Surrogate-model predictions

formula & theory & work of separation [J/m²] \\
\hline
hexagonal thulium(10-11)/hexagonal Nb2AlC(0001) stack & ML-predicted r2SCAN+rVV10 & 3.46 \\
paraelectric barium aluminate (0001)/c-BN(111)B stack & ML-predicted r2SCAN+rVV10 & 3.59 \\